Estimates, from a fitted model

Columns: ML-estimated band gap [electron-volts]; ML-estimated bulk modulus [gigapascals]
Tl2Te2.95Se0.05: 0.60 22.6
In2Ca3P4: 1.48 55
Nd3TeBO9: 4.08 130
Sn0.99Ga0.01P0.01Se0.99: 0.86 33.5
AsNO: 3.57 39.4
GaCuBSe: 1.74 80
CdZn3SrGeS7: 2.98 49.7
Cs2Cr0.02Mo0.98Cl6: 1.75 12.6
Sb2Te1.3S1.7: 0.80 32.3
FeNb2Sb2O11: 2.01 171
Cs2TiAg2Se4: 2.02 22.2
Sn2KCu3O6: 2.13 107
FeBi(SeS3)3: 1.23 20.1
Lu0.18Dy0.82AsO4: 5.54 139
Ag3As0.6P0.4S4: 1.89 45.7
GaZn9As7: 0.97 66
BiSb2Se2: 0.41 45.0
Tc2ErF7: 3.00 55
Ag3TaS4: 2.61 24.2
K2CoSe2O6: 3.58 43.7
cubic CuSr6O8 (Fm-3m, #225): 2.00 104
TiCsSe2: 1.09 29.6
SrCe0.8Nd0.2Cl4: 2.72 36.3
Sn0.6Pb0.4Se: 0.20 51
Pb2TiCa3O9: 2.62 142
cubic Eu0.19Zn0.81S (Fm-3m, #225): 2.47 64
SrVF7: 3.94 44.3
Na0.26Cs0.74AsSe2: 1.81 15.2
Ta3Cl8: 1.24 26.3
Cu0.95Ag0.05Cl2: 2.09 17.3
RbTlCu2S4: 1.38 37.2
Ta2CaK2O7: 3.97 107